LaBi(100) contact to AgIn5Se8(001) by ML-r²SCAN+rVV10 with HSE06 band edges (remark: this method failed a lab check) -> electron injection barrier -0.1 eV
FePt(001) contact to GeSe(100) by ML-r²SCAN+rVV10 with HSE06 band edges (remark: this method failed a lab check) -> electron injection barrier 0.4 eV